Estimates for ideal, clean interfaces

orthorhombic Ru5Si3(110)/trigonal BaMg2As2(0001) by ML-r2SCAN+rVV10 (remark: this method failed a lab check: work of separation) => W_sep 2.3 J/m²
I4/mmm HfH2(112) on Pm-3m MgAg(100) by ML-r2SCAN+rVV10 => W_sep 2 J/m²
tetragonal Ba2ZrO4(110)/cubic CsBr(110) by ML-r2SCAN+rVV10 => W_sep 0.4 J/m²
I4/mcm Mo5Si3(100) on P6222 TaGe2(10-10) by ML-r2SCAN+rVV10 => W_sep 4 J/m²